compound & theory & remark & ideal work of separation (W_sep) [J/m2] \\
\hline
K(111) (Im-3m) deposited on W(110) (Im-3m), fit 2 & ML-r2SCAN+rVV10 & this method failed a lab check & 1.16 \\
P-3m1 Ag2F(10-10) on R-3m PdCoO2(01-15) & ML-r2SCAN+rVV10 & this method failed a lab check & 1.95 \\